Surrogate-model predictions for possibly hypothetical materials (not calculations)

With ML-DFT-HSE06, we obtain for the (11-20) facet of magnesium cyanamide (MgCN2) (R-3m, rhombohedral) (from the bulk band edges) an IP of 6.11 eV.
Calculations on the (0001) surface of IrF3 (R-3c) (from the bulk band edges) with ML-DFT-HSE06 yield an IP of 7.88 eV.
With ML-DFT-r2SCAN, we obtain for the (10-2) facet of Cs2Ba3CaTa6O20 (P21, monoclinic) (from the bulk band edges) an IP of 5.21 eV.
Calculations on the (100) facet of rubidium titanyl phosphate (RbTiO(PO4)) (C2/c, monoclinic) (from the bulk band edges) with ML-DFT-HSE06 yield an IP of 7.31 eV.